{"compound": "Zn0.125Cd0.1875Mg0.6875Te/Cd0.9375Mg0.0625Te on CdTe(110)", "method": "ML-HSE06+SOC", "remark": "this method failed a lab check", "valence band offset Ev(Zn0.125Cd0.1875Mg0.6875Te) − Ev(Cd0.9375Mg0.0625Te) [eV]": -0.39}
{"compound": "monoclinic HgAg5Na5P14", "space_group": "No. 15", "system": "temperature: 300", "method": "ML-r2SCAN meta-GGA", "directionally averaged lattice thermal conductivity κl at 300 K for a monoisotopic composition (Peierls–Boltzmann equation, r2SCAN) [W/mK]": 0.62}
{"compound": "Cs3Ir2O8", "space_group": "R-3m", "method": "ML-r2SCAN meta-GGA", "elastic shear modulus [GPa]": 10.3}
{"compound": "YScO3/NaSbO3 heterojunction, (001) orientation, at the in-plane lattice constant of KTaO3", "method": "an ML model of a dielectric-dependent hybrid+SOC", "remark": "this method failed a lab check", "conduction band offset Ec(NaSbO3) − Ec(YScO3) [eV]": -4.04}
{"compound": "AlP/Ge heterojunction, (001) orientation, at the in-plane lattice constant of InP", "method": "ML-HSE06+SOC", "remark": "this method failed a lab check", "conduction band offset Ec(Ge) − Ec(AlP) [eV]": 0.04}
{"compound": "monoclinic C11H7N (001)", "space_group": "No. 4", "method": "ML-r²SCAN+rVV10", "surface formation energy [J/m^2]": 0.10}
{"compound": "fcc Sc", "system": "isolated V impurity", "method": "ML-r2SCAN meta-GGA", "solution energy relative to the elemental solute [eV]": 0.65}
{"compound": "Ca2LaPaGeO8", "space_group": "P-1", "method": "ML-r2SCAN meta-GGA", "formation energy per atom [eV atom⁻¹]": -3.30}